Machine-learning estimates, not calculations

- Pd(111) deposited on N-terminated Ta2N(11−21): ML-r²SCAN+rVV10 (remark: this method has passed no lab check, and failed one on pairs that react) interfacial work of separation 3.01 J m⁻²
- Fd-3m ScNi2(100) on P-3m1 ZrTe2(0001): ML-r²SCAN+rVV10 interfacial work of separation 1.65 J m⁻²
- I4/mcm Hf2Ge(112) on R-3m Pt2Te3(0001): ML-r²SCAN+rVV10 interfacial work of separation 1.93 J m⁻²
- Fm-3m Al(100) on I4mm Pb2ZrTiO6(100) [perovskite (110)]: ML-r²SCAN+rVV10 (remark: this method failed a lab check: work of separation) interfacial work of separation 1.82 J m⁻²
- cubic PrCd(110) on an orthorhombic Ge2ON2(110) substrate: ML-r²SCAN+rVV10 (remark: this method failed a lab check: work of separation) interfacial work of separation 2.55 J m⁻²
- orthorhombic YScO3(001) on an orthorhombic LaCrO3(100) substrate: ML-r²SCAN+rVV10 interfacial work of separation 3.27 J m⁻²
- cubic TaN(100) on a tetragonal RuO2(100) substrate: ML-r²SCAN+rVV10 interfacial work of separation 3.96 J m⁻²
- tetragonal WSi2(110) on a cubic MgAl2O4(111) substrate: ML-r²SCAN+rVV10 (remark: this method failed a lab check: work of separation) interfacial work of separation 2.26 J m⁻²
- tetragonal ZrSiS(001) on an orthorhombic W2C(101) substrate: ML-r²SCAN+rVV10 interfacial work of separation 2.03 J m⁻²
- P21/m ZrTe3(001) on P63/mmc InGaO3(11-20): ML-r²SCAN+rVV10 (remark: this method failed a lab check: work of separation) interfacial work of separation 0.42 J m⁻²
- Fm-3m LaSe(100) on P4/mmm TaRu(110): ML-r²SCAN+rVV10 interfacial work of separation 2.34 J m⁻²
- tetragonal Ta5Ge3(110) on an orthorhombic Ru2Si(010) substrate: ML-r²SCAN+rVV10 interfacial work of separation 4.88 J m⁻²
- Ca(001) deposited on CaSnO3(001): ML-r²SCAN+rVV10 (remark: this method failed a lab check: a work of adhesion's change between two substrates) interfacial work of separation 3.13 J m⁻²
- P63/mmc Tc(10-10) on Pm-3n Mo3Ge(111): ML-r²SCAN+rVV10 interfacial work of separation 4.79 J m⁻²
- tetragonal Cr5B3(101) on a tetragonal NbIr(110) substrate: ML-r²SCAN+rVV10 interfacial work of separation 5.8 J m⁻²
- cubic Ag(110) on an orthorhombic ZrSi2(010) substrate: ML-r²SCAN+rVV10 interfacial work of separation 2.17 J m⁻²
- tetragonal Ca4P2O(001) on a tetragonal CaCrO4(110) substrate: ML-r²SCAN+rVV10 interfacial work of separation 0.73 J m⁻²
- Pnma Co2Si(100) on P4/nmm Ba2OTe(001): ML-r²SCAN+rVV10 (remark: this method failed a lab check: work of separation) interfacial work of separation 1.53 J m⁻²
- cubic La(100) on a TaN(10-10) [P-62m] substrate: ML-r²SCAN+rVV10 interfacial work of separation 3.64 J m⁻²
- P-3m1 PtTe2(0001) on Pnma GeS(100): ML-r²SCAN+rVV10 (remark: this method failed a lab check: work of separation) interfacial work of separation 0.35 J m⁻²
- hexagonal Tc(0001) on a monoclinic ZnSiO3(110) substrate: ML-r²SCAN+rVV10 (remark: this method failed a lab check: work of separation) interfacial work of separation 1.77 J m⁻²
- hexagonal Mo2GaC(0001) on an orthorhombic ZrSi(111) substrate: ML-r²SCAN+rVV10 interfacial work of separation 4.42 J m⁻²
- Ru(0001) deposited on TiO2-terminated BaTiO3(001): ML-r²SCAN+rVV10 (remark: this method failed a lab check: a work of adhesion's change between two substrates) interfacial work of separation 2.25 J m⁻²
- rhombohedral LiPb(01-12) on a cubic YZn(111) substrate: ML-r²SCAN+rVV10 interfacial work of separation 1.58 J m⁻²